ML-r2SCAN+rVV10 with HSE06 band edges gives bromine replacing sulfur (BrS) in ordered W0.5Mo0.5S2 [Amm2] (at the allowed chemical potentials that minimize its formation energy) (remark: further charges may be stable) a formation energy with Fermi level in mid gap of 1.59 eV. an ML model of the study of a defect (r2SCAN, against HSE06's band edges) gives arsenic replacing tellurium (AsTe) in Be2MgTe3 [Cc] (remark: further charges may be stable) a defect's formation energy in mid-gap, under the growth that favours it of 0.21 eV. ML-r2SCAN+rVV10 with HSE06 band edges gives phosphorus replacing sulfur (PS) in NbS3 [P-1] (at the allowed chemical potentials that minimize its formation energy) (remark: further charges may be stable) a formation energy with Fermi level in mid gap of 1.16 eV. ML-r2SCAN+rVV10 with HSE06 band edges gives magnesium replacing arsenic (MgAs) in As4Si2Sr3 [C2/c] (at the allowed chemical potentials that minimize its formation energy) (remark: further charges may be stable) a formation energy with Fermi level in mid gap of 2.54 eV.